# A fitted model's guesses

- Ba2FeLuO5 [P21/c, monoclinic]: ML-r²SCAN+U distance to the next conduction band of its spin 0.00 eV
- CrF6ScZn [Cc, monoclinic]: ML-r²SCAN+U distance to the next conduction band of its spin 0.08 eV
- F24FeSe4Ti3 [Pm, monoclinic]: ML-r²SCAN+U distance to the next conduction band of its spin 0.05 eV
- MnO4Ta [Pbcn, orthorhombic]: ML-r²SCAN+U distance to the next conduction band of its spin 0.03 eV
- C16H14NiN8 [R3c, rhombohedral]: ML-r²SCAN+rVV10 distance to the next conduction band of its spin 0.01 eV
- Cu2MgMnO6 [C2/c, monoclinic]: ML-r²SCAN+U distance to the next conduction band of its spin 0.02 eV
- FeGaGeO6 [P-31c, trigonal]: ML-r²SCAN+U distance to the next conduction band of its spin 0.01 eV
- NiO4VZn [C2221, orthorhombic]: ML-r²SCAN+U+rVV10 distance to the next conduction band of its spin 0.01 eV
- Ba2GaO6U [R-3m, rhombohedral]: ML-r²SCAN+U distance to the next conduction band of its spin 0.03 eV
- Cl5SbV [C2/c, monoclinic]: ML-r²SCAN+U distance to the next conduction band of its spin 0.10 eV
- Ba4Cu3O24Sr2V6 [Pmm2, orthorhombic]: ML-r²SCAN distance to the next conduction band of its spin 0.03 eV
- Ag8Br24CaMn4Sr3 [P-1, triclinic]: ML-r²SCAN+U+rVV10 distance to the next conduction band of its spin 0.53 eV
- AmMg6O8V [Cmmm, orthorhombic]: ML-r²SCAN+U distance to the next conduction band of its spin 0.42 eV
- GeMnO5Sr [P212121, orthorhombic]: ML-r²SCAN+U distance to the next conduction band of its spin 0.00 eV
- La3O7Re [Cmcm, orthorhombic]: ML-r²SCAN distance to the next conduction band of its spin 0.06 eV
- Li3Se6Sn2U [C2/m, monoclinic]: ML-r²SCAN distance to the next conduction band of its spin 0.00 eV
- Ba2SiMoO6 [I4/mmm]: ML-r²SCAN+U distance to the next conduction band of its spin 1.15 eV
- CuMnO7PV [Pm, monoclinic]: ML-r²SCAN+U distance to the next conduction band of its spin 0.11 eV
- CuF6PdV [C2/c, monoclinic]: ML-r²SCAN+U distance to the next conduction band of its spin 0.01 eV
- CdCoLi4O6 [Pmmm, orthorhombic]: ML-r²SCAN+U distance to the next conduction band of its spin 0.12 eV
- Ni9O14 [R3, rhombohedral]: ML-r²SCAN+U distance to the next conduction band of its spin 0.04 eV
- Fe2Na3O12P3Sr [R-3c, rhombohedral]: ML-r²SCAN+U distance to the next conduction band of its spin 0.02 eV
- H4O9P2V [P4/ncc, tetragonal]: ML-r²SCAN+U distance to the next conduction band of its spin 0.00 eV
- MnSn2F6 [P21/c]: ML-r²SCAN+U distance to the next conduction band of its spin 0.12 eV
- Br2HNp [P63/mmc, hexagonal]: ML-r²SCAN+rVV10 distance to the next conduction band of its spin 0.00 eV
- CuCrBeF6 [Cc]: ML-r²SCAN+U distance to the next conduction band of its spin 0.02 eV
- Co2FeO18Ra4Sb3Sr2 [P21, monoclinic]: ML-r²SCAN+U distance to the next conduction band of its spin 0.03 eV
- EuIO3Ti [C2/m, monoclinic]: ML-r²SCAN distance to the next conduction band of its spin 0.01 eV
- CuNi2O24P6Ta3 [P1, triclinic]: ML-r²SCAN+U distance to the next conduction band of its spin 0.15 eV
- BaN4U2 [Fd-3m, cubic]: ML-r²SCAN distance to the next conduction band of its spin 0.02 eV
- F7LiMo [P213, cubic]: ML-r²SCAN+U distance to the next conduction band of its spin 0.00 eV
- LiYCeS4 [Imma]: ML-r²SCAN+rVV10 distance to the next conduction band of its spin 0.00 eV